Values estimated by a neural network for known or invented materials

crystal, space group, case, functional, remark, result
La2ScInN4, "Imma, no. 74", -, ML-r2SCAN meta-GGA, -, heat of formation -1.13 eV atom⁻¹
GdCd2Sn, "P4/mmm, no. 123", (001)-oriented surface, ML-RPBE, -, E_ads of COOH (RPBE) -1.00 eV
MnHfO4, "P21/c, no. 14", "(010)-oriented surface, from the bulk band edges", ML-HSE06 hybrid DFT, -, VBM depth below vacuum 8.46 eV
CaB2C2, "Cmce, no. 64", carbon vacancy (V_C), ML-DD-RSH-CAM, further charges may be stable, (1+/0) donor level above the valence band 0.88 eV